Surrogate-model predictions

Task: estimate the ML-estimated r2SCAN+rVV10 result for Fm-3m Ag(100) grown on Fd-3m LaRu₂(111).
Answer: work of separation 1.94 J m-2

Task: estimate the ML-estimated r2SCAN+rVV10 result for I4/mcm Ta₂Ni(110) grown on R-3m Bi₂Te₂S(0001) (remark: this method failed a lab check: work of separation).
Answer: work of separation 2.07 J m-2

Q: What does ML-estimated r2SCAN+rVV10 give for P6₃/mcm Ti₅Si₃(10-10) grown on Fm-3m Mg₂Ge(110) (remark: this method failed a lab check: work of separation)?
A: The work of separation is 2.19 J m-2.

Task: estimate the ML-estimated r2SCAN+rVV10 result for R-3m RbLaSe₂(0001) grown on Pnma BaSi₂O₅(100).
Answer: work of separation 0.85 J m-2

Q: What does ML-estimated r2SCAN+rVV10 give for P4/mbm Nb₃B₂(110) grown on I4/mcm TiSb₂(110)?
A: The work of separation is 3 J m-2.

Task: estimate the ML-estimated r2SCAN+rVV10 result for Fm-3m Co₂MnGa(100) grown on P-3m1 MgBe₂N₂(10-11) (remark: this method failed a lab check: work of separation).
Answer: work of separation 1.8 J m-2

Q: What does ML-estimated r2SCAN+rVV10 give for I4/mcm Ni2B(101) on Fm-3m ZrO2(111) (remark: this method failed a lab check: work of separation)?
A: The work of separation is 1.51 J m-2.

Task: estimate the ML-estimated r2SCAN+rVV10 result for the Ni(111)/Pd₂Si(10−11) interface (remark: this method has passed no lab check, and failed one on pairs that react).
Answer: work of separation 3.18 J m-2

Task: estimate the ML-estimated r2SCAN+rVV10 result for P4/nmm CuMnAs(100) grown on Pnnm Bi₂O₂S(110) (remark: this method failed a lab check: work of separation).
Answer: work of separation 1.23 J m-2

Q: What does ML-estimated r2SCAN+rVV10 give for F-43m SiC(110) grown on Pnma GeS(100)?
A: The work of separation is 1.95 J m-2.

Q: What does ML-estimated r2SCAN+rVV10 give for Pna2₁ ZnCl₂(100) grown on Immm Li₂PdO₂(001)?
A: The work of separation is 0.65 J m-2.

Task: estimate the ML-estimated r2SCAN+rVV10 result for P6₃/mmc Zr₂InN(0001) grown on Fm-3m Co₂MnAl(100).
Answer: work of separation 4.56 J m-2

Q: What does ML-estimated r2SCAN+rVV10 give for P6₃/mmc Os(10-10) grown on P-3m1 Mg₃Sb₂(10-11) (remark: this method failed a lab check: work of separation)?
A: The work of separation is 2.33 J m-2.

Q: What does ML-estimated r2SCAN+rVV10 give for Pm-3m HoMg(100) on Im-3m Nb(110)?
A: The work of separation is 2.84 J m-2.

Q: What does ML-estimated r2SCAN+rVV10 give for Ta(110) on TiO2(001) (brookite structure) (remark: this method failed a lab check: a work of adhesion's change between two substrates)?
A: The work of separation is 2.64 J m-2.

Q: What does ML-estimated r2SCAN+rVV10 give for Fd-3m Bi₂Ru₂O₇(111) grown on P-3m1 CaZn₂P₂(0001) (remark: this method failed a lab check: work of separation)?
A: The work of separation is 1.38 J m-2.

Task: estimate the ML-estimated r2SCAN+rVV10 result for Pm-3m YZn(111) grown on Fd-3m ZnGa₂O₄(100) (remark: this method failed a lab check: work of separation).
Answer: work of separation 3.32 J m-2

Task: estimate the ML-estimated r2SCAN+rVV10 result for P6₃/mmc AuSn(10-10) grown on I4/mmm Ba₂ZrO₄(001) (remark: this method failed a lab check: work of separation).
Answer: work of separation 0.97 J m-2

Task: estimate the ML-estimated r2SCAN+rVV10 result for Fd-3m HfMo2(111) on P-421m BaTe3(101) (remark: this method failed a lab check: work of separation).
Answer: work of separation 3.03 J m-2

Q: What does ML-estimated r2SCAN+rVV10 give for Pnnm Pd2B(010) on Fm-3m NiSi2(110)?
A: The work of separation is 2.31 J m-2.

Q: What does ML-estimated r2SCAN+rVV10 give for Pm-3m MgAu(110) grown on Pm-3m FeNi₃(110)?
A: The work of separation is 2.82 J m-2.

Task: estimate the ML-estimated r2SCAN+rVV10 result for the Pt(001)/TiSi(001) interface (remark: this method has passed no lab check, and failed one on pairs that react).
Answer: work of separation 4.97 J m-2

Task: estimate the ML-estimated r2SCAN+rVV10 result for P-3m1 TiTe₂(0001) grown on I4/mmm MoSi₂(001).
Answer: work of separation 0.81 J m-2

Q: What does ML-estimated r2SCAN+rVV10 give for Im-3m Mo(111) grown on P-3m1 Ti₂O(0001)?
A: The work of separation is 4.94 J m-2.

Q: What does ML-estimated r2SCAN+rVV10 give for I4/mmm TaNi₂(112) grown on Pm-3m Sr₃BiN(110) (remark: this method failed a lab check: work of separation)?
A: The work of separation is 2.88 J m-2.

Q: What does ML-estimated r2SCAN+rVV10 give for P6₃/mmc V₂AlC(0001) grown on F-43m AlSb(111)B (remark: this method failed a lab check: work of separation)?
A: The work of separation is 3.29 J m-2.

Task: estimate the ML-estimated r2SCAN+rVV10 result for R-3m CdCN₂(11-20) grown on P6₃mc InN(10-10).
Answer: work of separation 1.63 J m-2

Task: estimate the ML-estimated r2SCAN+rVV10 result for Im-3m Ta(100) grown on R-3m SrNiF₆(11-20) (remark: this method failed a lab check: work of separation).
Answer: work of separation 5.59 J m-2

Task: estimate the ML-estimated r2SCAN+rVV10 result for Im-3m Li(100) grown on R-3c Al₂O₃(0001) (remark: this method failed a lab check: work of separation).
Answer: work of separation 2.17 J m-2

Q: What does ML-estimated r2SCAN+rVV10 give for Im-3m V(100) grown on Im-3m Na(111)?
A: The work of separation is 0.99 J m-2.

Task: estimate the ML-estimated r2SCAN+rVV10 result for P6/mmm BaAg₅(11-21) grown on P4₂/mnm MoO₂(100).
Answer: work of separation 1.28 J m-2

Task: estimate the ML-estimated r2SCAN+rVV10 result for P6₃/mmc Ti(0001) grown on P2₁/c Ba₂TiO₄(001) (remark: this method failed a lab check: work of separation).
Answer: work of separation 1.5 J m-2